{"formula": "Cu (111)/MoSi2N4 monolayer", "xc": "ML-r2SCAN+rVV10", "unrelaxed work of adhesion [J/m2]": 0.44}
{"formula": "Sc2S3", "sg": "P-1, triclinic", "case": "substitutional Br on the S site (Br_S)", "xc": "ML-r2SCAN with HSE06 band edges", "remark": "further charges may be stable", "ε(+/0) − Ev [eV]": 2.19}